Machine-learning estimates, not calculations

1. 3C-SiC (space group F-43m), Ge on Si's site next to vanadium (V, which isn't a vacancy) on C's site: surrogate hybrid DFT (HSE06) (remark: shallow levels aren't counted) transition level above valence band (+1/0) 1.89 eV